{"compound": "Mg₃₁MnO₃₂", "space_group": "Pm3̄m, no. 221", "system": "magnesium interstitial migration, ion charge: 2, path: the easiest", "method": "ML-r2SCAN+rVV10 on a learned potential's paths", "migration barrier [eV]": 1.42}
{"compound": "KThSe₂F", "space_group": "P2₁/m, no. 11", "system": "fluorine diffusion via vacancies, ion charge: -1, path: the easiest", "method": "ML-r2SCAN+rVV10 on a learned potential's paths", "migration barrier [eV]": 0.93}
{"compound": "PbO", "space_group": "P4/nmm", "system": "O migration by the vacancy mechanism, path: the easiest", "method": "ML-r2SCAN+rVV10 on a learned potential's paths", "migration barrier [eV]": 0.47}
{"compound": "manganese metagermanate", "space_group": "P2₁/c, no. 14", "system": "manganese interstitial migration, ion charge: 2, path: the easiest", "method": "ML-r2SCAN+U on a learned potential's paths", "migration barrier [eV]": 1.37}
{"compound": "mercury(II) sulfide", "space_group": "F4̄3m, no. 216", "system": "mercury interstitial migration, ion charge: 2, path: the easiest", "method": "ML-HSE06 on a learned potential's paths", "migration barrier [eV]": 0.27}
{"compound": "Sc₃Al", "space_group": "Pm3̄m, no. 221", "system": "scandium diffusion via vacancies, path: the easiest", "method": "ML-r2SCAN on a learned potential's paths", "migration barrier [eV]": 0.71}
{"compound": "Ba2PbWO6", "space_group": "P21/c", "system": "Pb migration by the interstitial mechanism, charge: 2, path: the easiest", "method": "ML-r2SCAN on a learned potential's paths", "migration barrier [eV]": 0.32}
{"compound": "Sc₅In₂", "space_group": "Ibam, no. 72", "system": "scandium interstitial migration, path: the easiest", "method": "ML-r2SCAN on a learned potential's paths", "migration barrier [eV]": 0.37}
{"compound": "BiScSe3", "space_group": "R3c", "system": "Se migration by the interstitial mechanism, path: the easiest", "method": "ML-HSE06 on a learned potential's paths", "migration barrier [eV]": 0.31}
{"compound": "TiRuBr", "space_group": "P6₃/mmc, no. 194", "system": "titanium diffusion via vacancies, path: the easiest", "method": "ML-r2SCAN on a learned potential's paths", "migration barrier [eV]": 1.61}
{"compound": "Cs₂KI₃", "space_group": "P3̄m1, no. 164", "system": "potassium diffusion via vacancies, ion charge: 1, path: the easiest", "method": "ML-HSE06 on a learned potential's paths", "migration barrier [eV]": 0.65}
{"compound": "NbV₇Sn₈", "space_group": "I4₁md, no. 109", "system": "tin interstitial migration, path: the easiest", "method": "ML-r2SCAN on a learned potential's paths", "migration barrier [eV]": 0.41}